Properties predicted by machine learning for real and hypothetical materials (not first-principles results)

When V<sub>Mo</sub> (q = 0) in tetragonal pentamolybdenum trisilicide (Mo<sub>5</sub>Si<sub>3</sub>) (I4/mcm, no. 140) (at the Mo-rich extreme) is calculated with ML-r²SCAN, the formation energy E<sub>f</sub> is 1.66 eV.
When V<sub>N</sub> (q = 0) in orthorhombic Hf<sub>3</sub>SbN (Cmcm, no. 63) (at the N-rich extreme) is calculated with ML-r²SCAN, the formation energy E<sub>f</sub> is 3.63 eV.
We ran ML-r²SCAN on V<sub>Al</sub> (q = 0) in tetragonal CrPt<sub>9</sub>Al<sub>2</sub> (P4/mmm, no. 123) (at the Al-rich extreme) and found that its formation energy E<sub>f</sub> is 3.26 eV.
We ran ML-r²SCAN+rVV10 on a neutral Se vacancy in LiMg2AsSe (P63/mmc) (Se-rich) and found that its formation energy E<sub>f</sub> is 4.80 eV.
We ran ML-r²SCAN on V<sub>Si</sub> (q = 0) in monoclinic Zr<sub>2</sub>GeSi (P2<sub>1</sub>/m, no. 11) (at the Si-rich extreme) and found that its formation energy E<sub>f</sub> is 2.78 eV.
We ran ML-r²SCAN+D4 on a neutral Se vacancy in In3Pd4Pt8Se24 (P2/m) (Se-rich) and found that its formation energy E<sub>f</sub> is 1.44 eV.
We ran ML-r²SCAN on a neutral Sr vacancy in Sr6As3O2 (I4/mmm) (Sr-rich) and found that its formation energy E<sub>f</sub> is 4.19 eV.
When V<sub>Sc</sub> (q = 0) in orthorhombic TiTa<sub>2</sub>Sc<sub>2</sub>W<sub>12</sub>Os<sub>2</sub> (Cmmm, no. 65) (at the Sc-rich extreme) is calculated with ML-r²SCAN, the formation energy E<sub>f</sub> is 4.07 eV.